# Surrogate-model predictions for known or invented materials

| formula | symmetry | system | theory | antisite pair formation energy (nearby sites) [eV] |
|---|---|---|---|---|
| barium gold gallium sulfide BaAu3GaS4 | Pbca | pair of S_Ga and Ga_S antisite defects, charge: 0 | ML-r²SCAN | 3.8 |
| Pd-Cu compound Pd3Cu2 | P4/mmm | pair of Cu_Pd and Pd_Cu antisite defects, charge: 0 | ML-r²SCAN | 0.0 |
| Au3PSe4 | Pmn21 | pair of P_Se and Se_P antisite defects, charge: 0 | ML-r²SCAN | 1.6 |
| Cr3PdP4 | I-4m2 | Pd and P on each other's sites, charge: 0 | ML-r²SCAN | 1.7 |
| Sc2GeTeSe7 | P-421m | Sc and Se on each other's sites, charge: 0 | ML-r2SCAN+rVV10 | 3.4 |
| Cr-Pt compound Cr3Pt | Pnma | pair of Cr_Pt and Pt_Cr antisite defects, charge: 0 | ML-r²SCAN | 0.9 |
| Sr-Mg-Pd-Pt compound Sr2Mg2PdPt | P4/nmm | pair of Mg_Pt and Pt_Mg antisite defects, charge: 0 | ML-r²SCAN | 2.1 |
| C3Lu8N4 | R-3m | pair of C_N and N_C antisite defects, charge: 0 | ML-r²SCAN | -0.2 |
| TiRhSi | Pnma | Rh and Si on each other's sites, charge: 0 | ML-r²SCAN | 2.0 |
| Mg9Ti7NbN17 | P1 | Mg and Ti on each other's sites, charge: 0 | ML-r²SCAN | -0.1 |
| tin sulfide SnS2 | P-3m1 | pair of Sn_S and S_Sn antisite defects, charge: 0 | ML-r2SCAN+rVV10 | 4.9 |
| As2SiTeY4 | P2/m | pair of As_Si and Si_As antisite defects, charge: 0 | ML-r2SCAN+rVV10 | 0.0 |
| tin tantalum sulfide SnTa3S6 | P63/mcm | pair of Sn_Ta and Ta_Sn antisite defects, charge: 0 | ML-r²SCAN | 4.1 |
| calcium uranium oxide CaU2O6 | P-31m | pair of Ca_U and U_Ca antisite defects, charge: 0 | ML-r²SCAN | 2.5 |
| Ca6Nb2Ag | Immm | Ag and Nb on each other's sites, charge: 0 | ML-r²SCAN | 0.5 |
| Sc24Ga8Co4Os | P4/mmm | Ga and Os on each other's sites, charge: 0 | ML-r²SCAN | 0.5 |
| C15 Ni2Sc | - | pair of Ni_Sc and Sc_Ni antisite defects, charge: 0 | ML-r²SCAN | 2.0 |
| Sr-Au-Mg compound SrAuMg | Pnma | pair of Au_Mg and Mg_Au antisite defects, charge: 0 | ML-r²SCAN | 1.1 |
| bismuth tungsten oxide BiW4O12 | I4/mmm | pair of W_Bi and Bi_W antisite defects, charge: 0 | ML-r2SCAN+U | 3.2 |
| BiIn2S4 | P4/nnc | Bi and In on each other's sites, charge: 0 | ML-r2SCAN+rVV10 | 1.0 |
| barium scandium germanide BaScGe | P4/nmm | pair of Ba_Ge and Ge_Ba antisite defects, charge: 0 | ML-r²SCAN | 4.3 |
| strontium palladium phosphide SrPdP | P63/mmc | pair of Pd_Sr and Sr_Pd antisite defects, charge: 0 | ML-r²SCAN | 4.6 |
| bismuth thulium sulfide Bi3Tm5S12 | C2/m | pair of Bi_Tm and Tm_Bi antisite defects, charge: 0 | ML-r²SCAN | 0.3 |
| Mo-V-Ru compound MoV2Ru | Immm | Mo–V exchange defect, charge: 0 | ML-r²SCAN | 0.2 |